Estimates for ideal, clean interfaces

1. TaNi3(001) [Pmmn]/Sr4P2O(101) [I4/mmm] interface: surrogate r²SCAN+rVV10 (remark: this method failed a lab check: work of separation) work of separation 2.05 J/m2
2. Ta(110) on Sr-terminated SrHfO3(010): surrogate r²SCAN+rVV10 (remark: this method failed a lab check: a work of adhesion's change between two substrates) work of separation 1.48 J/m2